Estimated by a model fitted to DFT

ML-predicted r²SCAN+rVV10 predicts that Ni2Si(101) grown on YbPd(110) has a separation work of 2.84 J/m^2.
ML-predicted r²SCAN+rVV10 gives AlTaO4(010) grown on TlAgTe(001) a separation work of 0.67 J/m^2.
ML-predicted r²SCAN+rVV10 gives CdSiAs2(110) grown on Cu2ZnGeSe4(101) a separation work of 0.74 J/m^2.
ML-predicted r²SCAN+rVV10 predicts that YGe3(001) grown on Ti2C(111) has a separation work of 3.52 J/m^2.
ML-predicted r²SCAN+rVV10 gives Ni(111) in contact with MoO2(010) (remark: this method has passed no lab check, and failed one on pairs that react) an ideal work of separation (W_sep) of 1.85 J/m^2.
ML-predicted r²SCAN+rVV10 gives Gd2BiO2(103) grown on LaZn(110) a separation work of 1.67 J/m^2.
ML-predicted r²SCAN+rVV10 predicts that HfTe3(001) grown on SrHfO3(001) (remark: this method failed a lab check: work of separation) has a separation work of 0.44 J/m^2.
ML-predicted r²SCAN+rVV10 predicts that CaTi2O4(001) grown on VB2(10-12) has a separation work of 2.32 J/m^2.
ML-predicted r²SCAN+rVV10 predicts that Ag(100) grown on monoclinic ZrO2(111) (remark: this method failed a lab check: work of separation) has a separation work of 0.71 J/m^2.
ML-predicted r²SCAN+rVV10 predicts that Ce(111) on BaO-ended BaSnO3(001) (cubic perovskite structure) (remark: this method failed a lab check: a work of adhesion's change between two substrates) has an ideal work of separation (W_sep) of 1.48 J/m^2.
ML-predicted r²SCAN+rVV10 predicts that IrO2(101) grown on Ta2N(11-2-1) has a separation work of 4.87 J/m^2.
ML-predicted r²SCAN+rVV10 predicts that R-3m PtCoO2(01-12) on Cmc21 Ge2ON2(100) (remark: this method failed a lab check: work of separation) has a separation work of 1.63 J/m^2.
ML-predicted r²SCAN+rVV10 gives SrTiN2(001) grown on ZrS3(001) a separation work of 0.61 J/m^2.
ML-predicted r²SCAN+rVV10 predicts that MgTi2O5(110) grown on ScAlCO(01-12) has a separation work of 1.12 J/m^2.
ML-predicted r²SCAN+rVV10 gives HfIr3(100) grown on YIr2(100) a separation work of 5.05 J/m^2.
ML-predicted r²SCAN+rVV10 gives P4/mmm FePt(101) on Cmce Bi2TeO6(010) (remark: this method failed a lab check: work of separation) a separation work of 1.39 J/m^2.
ML-predicted r²SCAN+rVV10 predicts that Cr2AlC(0001) grown on cubic ZrO2(111) (remark: this method failed a lab check: work of separation) has a separation work of 1.95 J/m^2.
ML-predicted r²SCAN+rVV10 gives Pm-3m Ti3AlN(111) on Fm-3m ThP(100) a separation work of 2.45 J/m^2.
ML-predicted r²SCAN+rVV10 gives Bi(0001) on SrMoO4(001) (scheelite structure) (remark: this method failed a lab check: a work of adhesion's change between two substrates) an ideal work of separation (W_sep) of 0.28 J/m^2.
ML-predicted r²SCAN+rVV10 predicts that Sb(0001) in contact with SnO2-terminated BaSnO3(001) (remark: this method failed a lab check: a work of adhesion's change between two substrates) has an ideal work of separation (W_sep) of 0.61 J/m^2.
ML-predicted r²SCAN+rVV10 predicts that Pm-3m Ti3AlN(100) on I4/m Hf5Te4(110) has a separation work of 1.57 J/m^2.
ML-predicted r²SCAN+rVV10 gives BaMg2Sb2(0001) grown on hexagonal MoS2(0001) a separation work of 0.39 J/m^2.
ML-predicted r²SCAN+rVV10 gives K(111) grown on ScB2(0001) a separation work of 1.85 J/m^2.
ML-predicted r²SCAN+rVV10 gives K2O(111) grown on MnTiO3(0001) a separation work of 0.93 J/m^2.
ML-predicted r²SCAN+rVV10 predicts that Co2Al9(001) grown on SnF4(001) (remark: this method failed a lab check: work of separation) has a separation work of 1.67 J/m^2.
ML-predicted r²SCAN+rVV10 predicts that Rh(111) grown on MnIr(101) has a separation work of 5.22 J/m^2.
ML-predicted r²SCAN+rVV10 gives P63/mmc CrSb(0001) on Pm-3n Mo3Ga(111) a separation work of 4.2 J/m^2.
ML-predicted r²SCAN+rVV10 predicts that HfN(100) grown on RuSi(100) (remark: this method failed a lab check: work of separation) has a separation work of 3.66 J/m^2.
ML-predicted r²SCAN+rVV10 predicts that Pm-3n V3Sn(100) on I-42d ZnGeP2(100) (remark: this method failed a lab check: work of separation) has a separation work of 2.77 J/m^2.
ML-predicted r²SCAN+rVV10 gives KZnF3(100) grown on RuP2(101) a separation work of 0.97 J/m^2.
ML-predicted r²SCAN+rVV10 gives Tc(0001) grown on Ni2Si(100) a separation work of 4.35 J/m^2.
ML-predicted r²SCAN+rVV10 predicts that SiTe2(01-11) grown on Au(111) has a separation work of 0.95 J/m^2.